| formula | symmetry | method | estimated energy band gap [eV] |
|---|---|---|---|
| Cs2AgSb | Cmcm | ML-HSE06 | 1.67 |
| Mn2(BO3)Br | R3m, #160 | ML-HSE06 | 4.14 |
| YRhSe3 | Pnma, #62 | ML-HSE06 | 0.93 |
| Rb2HgSiTe4 | C2 | ML-DD-r2SCANH with spin-orbit coupling | 2.13 |